Sr<sub>3</sub>Cu<sub>2</sub>Si<sub>2</sub>B<sub>2</sub>O<sub>12</sub> [P-1] / ML-DFT (r2SCAN) / highest polar longitudinal optical phonon frequency: 1224 cm⁻¹
Mg2TiSi3F24 [P21/c] / ML-r2SCAN+U+rVV10 and HSE06 / highest polar longitudinal optical phonon frequency: 955 cm⁻¹
BaLi<sub>28</sub>Co<sub>7</sub>H<sub>37</sub> [P-1] / ML-DFT (r2SCAN) / highest polar longitudinal optical phonon frequency: 1708 cm⁻¹
KSc<sub>3</sub>Ag<sub>2</sub>Se<sub>2</sub>O<sub>4</sub> [R3m] / ML-r2SCAN and PBEsol+U / highest polar longitudinal optical phonon frequency: 645 cm⁻¹
BiMoAsO6 [C2] / ML-r2SCAN+U and HSE06 / highest polar longitudinal optical phonon frequency: 867 cm⁻¹
Cd<sub>9</sub>O<sub>2</sub>S<sub>7</sub> [P-4m2] / ML-r2SCAN and r2SCAN+rVV10 / highest polar longitudinal optical phonon frequency: 411 cm⁻¹
CuSbTe<sub>2</sub> [Pnma] / ML-r2SCAN+rVV10 and r2SCAN / highest polar longitudinal optical phonon frequency: 190 cm⁻¹
La<sub>3</sub>BeCrS<sub>7</sub> [P6<sub>3</sub>] / ML-r2SCAN and HSE06 / highest polar longitudinal optical phonon frequency: 536 cm⁻¹
Fe<sub>3</sub>PF<sub>12</sub> [P-1] / ML-PBEsol+U / highest polar longitudinal optical phonon frequency: 878 cm⁻¹
LaLu<sub>6</sub>Ta<sub>7</sub>O<sub>28</sub> [I-42m] / ML-r2SCAN and HSE06 / highest polar longitudinal optical phonon frequency: 839 cm⁻¹
Ba3CaMn2O8 [P4mm] / ML-r2SCAN+U and HSE06 / highest polar longitudinal optical phonon frequency: 703 cm⁻¹
RaBa2PbTe4 [Cmmm] / ML-DFT (r2SCAN) / highest polar longitudinal optical phonon frequency: 133 cm⁻¹
BaV(BO<sub>3</sub>)<sub>2</sub> [R-3] / ML-r2SCAN+U and HSE06 / highest polar longitudinal optical phonon frequency: 1403 cm⁻¹
Ca<sub>3</sub>CrO<sub>6</sub> [Cmc2<sub>1</sub>] / ML-DFT (r2SCAN) / highest polar longitudinal optical phonon frequency: 969 cm⁻¹
Ba<sub>3</sub>TlSe<sub>4</sub>Br [I4/mcm] / ML-r2SCAN+rVV10 and r2SCAN / highest polar longitudinal optical phonon frequency: 222 cm⁻¹
SrZnSi<sub>2</sub>Ag<sub>4</sub>S<sub>8</sub> [P-1] / ML-DFT (r2SCAN) / highest polar longitudinal optical phonon frequency: 568 cm⁻¹
Cd<sub>8</sub>Ga<sub>6</sub>Te<sub>4</sub>Se<sub>7</sub> [R3m] / ML-r2SCAN and r2SCAN+rVV10 / highest polar longitudinal optical phonon frequency: 238 cm⁻¹
Cd<sub>2</sub>In<sub>12</sub>HgAs<sub>12</sub>S<sub>3</sub> [P42<sub>1</sub>2] / ML-r2SCAN and r2SCAN+rVV10 / highest polar longitudinal optical phonon frequency: 290 cm⁻¹
Ca7Zr(BO3)6 [R-3] / ML-DFT (r2SCAN) / highest polar longitudinal optical phonon frequency: 1370 cm⁻¹
CsAlMo<sub>3</sub>O<sub>8</sub> [P3m1] / ML-r2SCAN+U and HSE06 / highest polar longitudinal optical phonon frequency: 854 cm⁻¹
Sr<sub>2</sub>PrNbO<sub>6</sub> [C2] / ML-DFT (r2SCAN) / highest polar longitudinal optical phonon frequency: 724 cm⁻¹
BaCa2Sb2 [P-3m1] / ML-r2SCAN and r2SCAN+rVV10 / highest polar longitudinal optical phonon frequency: 209 cm⁻¹
Ba<sub>8</sub>Hg<sub>4</sub>Sb<sub>4</sub>As<sub>3</sub>P [P2<sub>1</sub>/m] / ML-r2SCAN+rVV10 and r2SCAN / highest polar longitudinal optical phonon frequency: 276 cm⁻¹
Ba<sub>2</sub>HfSe<sub>4</sub> [Pbam] / ML-r2SCAN and r2SCAN+rVV10 / highest polar longitudinal optical phonon frequency: 219 cm⁻¹
Sr<sub>7</sub>Ti(BO<sub>3</sub>)<sub>6</sub> [R-3] / ML-DFT (r2SCAN) / highest polar longitudinal optical phonon frequency: 1358 cm⁻¹
SrSi2O5 [P-1] / ML-DFT (r2SCAN) / highest polar longitudinal optical phonon frequency: 1130 cm⁻¹
FeCoAg<sub>2</sub>S<sub>4</sub>O<sub>16</sub> [Cc] / ML-r2SCAN+U and HSE06 / highest polar longitudinal optical phonon frequency: 1316 cm⁻¹
K<sub>2</sub>GdLuW<sub>4</sub>O<sub>16</sub> [P2<sub>1</sub>/c] / ML-r2SCAN and HSE06 / highest polar longitudinal optical phonon frequency: 968 cm⁻¹
Be2GeO4 [R-3] / ML-DFT (r2SCAN) / highest polar longitudinal optical phonon frequency: 1032 cm⁻¹
Nb2MoGeO6 [P1] / ML-r2SCAN+U and HSE06 / highest polar longitudinal optical phonon frequency: 741 cm⁻¹
Ca4H6O [P42/nmc] / ML-DFT (r2SCAN) / highest polar longitudinal optical phonon frequency: 1191 cm⁻¹
Ba2CaSbAs [Cmc21] / ML-r2SCAN and r2SCAN+rVV10 / highest polar longitudinal optical phonon frequency: 225 cm⁻¹